Estimates for ideal, clean interfaces

Fd-3m LaRu2(110) on Pbca PdS2(001) / surrogate r²SCAN+rVV10 (remark: this method failed a lab check: work of separation) / interface separation energy 1.96 J m⁻²
Ni$_{3}$Sn$_{4}$(100) deposited on TaAs(103) / surrogate r²SCAN+rVV10 / interface separation energy 2.22 J m⁻²
KHoS$_{2}$(10-14) deposited on InGaSb$_{2}$(112) [zincblende (110)] / surrogate r²SCAN+rVV10 / interface separation energy 0.5 J m⁻²
BaPd(111) deposited on RbF(100) / surrogate r²SCAN+rVV10 (remark: this method failed a lab check: work of separation) / interface separation energy 0.41 J m⁻²
Li(110) on Mo-ended SrMoO3(001) (cubic perovskite structure) / surrogate r²SCAN+rVV10 (remark: this method has passed no lab check, and failed one on pairs that react) / work of interfacial separation per unit area 1.7 J m⁻²
Ir$_{4}$Si$_{5}$(001) deposited on Li(110) / surrogate r²SCAN+rVV10 / interface separation energy 2.56 J m⁻²
Cu(110) deposited on HfH$_{2}$(112) / surrogate r²SCAN+rVV10 / interface separation energy 2.54 J m⁻²
MoP(0001) deposited on TaB(010) / surrogate r²SCAN+rVV10 / interface separation energy 6.13 J m⁻²
Cu$_{3}$Al(001) deposited on Ni$_{3}$Si(111) / surrogate r²SCAN+rVV10 / interface separation energy 3.8 J m⁻²
TaB$_{2}$(10-12) deposited on Ta$_{2}$C(10-10) / surrogate r²SCAN+rVV10 / interface separation energy 5.56 J m⁻²
LuIr$_{2}$(111) deposited on hexagonal MoTe$_{2}$(0001) / surrogate r²SCAN+rVV10 (remark: this method failed a lab check: work of separation) / interface separation energy 1.43 J m⁻²
Pm-3m YbIn(110) on F-43m GaN(110) / surrogate r²SCAN+rVV10 (remark: this method failed a lab check: work of separation) / interface separation energy 1.78 J m⁻²
P6/mmm NbB2(10-11) on Fm-3m VH2(111) / surrogate r²SCAN+rVV10 / interface separation energy 2.54 J m⁻²
Cmcm YGe(001) on P-62m TaN(10-10) / surrogate r²SCAN+rVV10 / interface separation energy 3.77 J m⁻²
LaAlO$_{3}$(10−10) (rhombohedral perovskite type) covered by Ni(001) / surrogate r²SCAN+rVV10 (remark: this method failed a lab check: a work of adhesion's change between two substrates) / work of interfacial separation per unit area 1.54 J m⁻²
ScPt$_{3}$(100) deposited on PbI$_{2}$(0001) / surrogate r²SCAN+rVV10 (remark: this method failed a lab check: work of separation) / interface separation energy 0.93 J m⁻²
Te$_{4}$O$_{9}$(0001) deposited on SiC$_{2}$N$_{4}$(111) / surrogate r²SCAN+rVV10 / interface separation energy 0.97 J m⁻²
TiO$_{2}$(110) (brookite structure) covered by Ce(001) / surrogate r²SCAN+rVV10 (remark: this method failed a lab check: a work of adhesion's change between two substrates) / work of interfacial separation per unit area 2.54 J m⁻²
Pm-3m YbHg(111) on F-43m ScNiBi(110) / surrogate r²SCAN+rVV10 (remark: this method failed a lab check: work of separation) / interface separation energy 1.94 J m⁻²
Zr$_{3}$O(10-11) deposited on Pt$_{2}$Si(112) / surrogate r²SCAN+rVV10 / interface separation energy 3.89 J m⁻²
ZnAl$_{2}$Se$_{4}$(100) deposited on Bi$_{2}$OS$_{2}$(001) / surrogate r²SCAN+rVV10 / interface separation energy 0.22 J m⁻²
Pnma ZrPtGe(001) on P6422 TaSi2(10-11) / surrogate r²SCAN+rVV10 / interface separation energy 3.35 J m⁻²
PdGa(110) deposited on NiSi(001) / surrogate r²SCAN+rVV10 / interface separation energy 3.2 J m⁻²
hexagonal NbN(10-10) deposited on V$_{3}$Ge(110) / surrogate r²SCAN+rVV10 / interface separation energy 3.83 J m⁻²